Surrogate-model predictions

Compound; Functional; Remark; Result
tetragonal ThOTe(001) on top of orthorhombic SrH2(011); surrogate r²SCAN+rVV10; -; ideal work of separation (W_sep) 0.33 J m⁻²
P-3m1 Sc2C(0001) on I4/mmm Ba3In2O6(001); surrogate r²SCAN+rVV10; this method failed a lab check: work of separation; ideal work of separation (W_sep) 3.12 J m⁻²
orthorhombic Mo2C(101) on top of cubic Mo3Ge(111); surrogate r²SCAN+rVV10; -; ideal work of separation (W_sep) 5.08 J m⁻²
P63/mcm Sc5Ge3(0001) on P-3m1 Er2O2Se(0001); surrogate r²SCAN+rVV10; this method failed a lab check: work of separation; ideal work of separation (W_sep) 1.95 J m⁻²
pyrite-type PdAs2(110) on top of cubic YSe(100); surrogate r²SCAN+rVV10; -; ideal work of separation (W_sep) 1.56 J m⁻²
orthorhombic PtGe2(110) on top of tetragonal Sr2Nb5O9(001); surrogate r²SCAN+rVV10; -; ideal work of separation (W_sep) 1.22 J m⁻²
Li(110) bonded to ThO2(110) (fluorite structure); surrogate r²SCAN+rVV10; this method failed a lab check: a work of adhesion's change between two substrates; separation work 1.09 J m⁻²
hexagonal MoTe2(0001) on top of tetragonal K2UO4(001); surrogate r²SCAN+rVV10; -; ideal work of separation (W_sep) 0.27 J m⁻²
orthorhombic ZrPtGe(100) on top of L12 Ni3Si(100); surrogate r²SCAN+rVV10; -; ideal work of separation (W_sep) 4.41 J m⁻²
hexagonal Zr5Si3(0001) on top of rhombohedral Pt3Te4(0001); surrogate r²SCAN+rVV10; -; ideal work of separation (W_sep) 2.04 J m⁻²
tetragonal Cu2ZnSiTe4(001) on top of cubic AlAs(110); surrogate r²SCAN+rVV10; -; ideal work of separation (W_sep) 0.53 J m⁻²
rhombohedral SrCN2(01-12) on top of orthorhombic CaTiO3(001); surrogate r²SCAN+rVV10; -; ideal work of separation (W_sep) 1.28 J m⁻²
Pm-3m YPt3(100) on Pm-3m ScPd3(110); surrogate r²SCAN+rVV10; -; ideal work of separation (W_sep) 4.2 J m⁻²
hexagonal Ru(0001) on top of tetragonal V8N(100); surrogate r²SCAN+rVV10; -; ideal work of separation (W_sep) 5.98 J m⁻²
I-43d Y2C3(110) on Fm-3m Rb2O(110); surrogate r²SCAN+rVV10; this method failed a lab check: work of separation; ideal work of separation (W_sep) 1.39 J m⁻²
cubic LaZn(100) on top of hexagonal Dy(10-10); surrogate r²SCAN+rVV10; -; ideal work of separation (W_sep) 2.25 J m⁻²
orthorhombic BiTi8O7(010) on top of orthorhombic RuB2(001); surrogate r²SCAN+rVV10; -; ideal work of separation (W_sep) 2.92 J m⁻²
B20 PdGa(110) on top of cubic SrTiO3(110); surrogate r²SCAN+rVV10; this method failed a lab check: work of separation; ideal work of separation (W_sep) 1.27 J m⁻²
bcc Mo(100) on top of hexagonal K3Bi(0001); surrogate r²SCAN+rVV10; this method failed a lab check: work of separation; ideal work of separation (W_sep) 0.78 J m⁻²
orthorhombic ZrTe5(010) on top of MAX-phase Ti2AlN(10-10); surrogate r²SCAN+rVV10; -; ideal work of separation (W_sep) 1.06 J m⁻²
Im-3m Li(110) on Immm Sr2PdO3(001); surrogate r²SCAN+rVV10; this method failed a lab check: work of separation; ideal work of separation (W_sep) 1.16 J m⁻²
Tl(0001) on TiAl-ended Ti3AlN(111) (antiperovskite structure); surrogate r²SCAN+rVV10; this method has passed no lab check, and failed one on pairs that react; separation work 1.85 J m⁻²
fcc Rh(110) on top of orthorhombic NiGe(001); surrogate r²SCAN+rVV10; -; ideal work of separation (W_sep) 3.99 J m⁻²
tetragonal BaO2(001) on top of tetragonal K2UO4(001); surrogate r²SCAN+rVV10; -; ideal work of separation (W_sep) 0.35 J m⁻²